Machine-learning estimates, not calculations

ML-r2SCAN+rVV10 predicts that Pt(111) on MgCO3(10−14) (calcite structure) (remark: this method failed a lab check: a work of adhesion's change between two substrates) has a work of separation of 0.57 J/m².
ML-r2SCAN+rVV10 predicts that P21/c As2Se3(010) grown on R-3m KTbS2(10-14) has a work of separation of 0.3 J/m².
ML-r2SCAN+rVV10 gives Fm-3m Ag(110) on P63/mmc MnTe(10-10) (remark: this method failed a lab check: work of separation) a work of separation of 0.92 J/m².
ML-r2SCAN+rVV10 gives P63/mmc Nd(0001) grown on I4/mcm Mo5Si3(110) a work of separation of 3.2 J/m².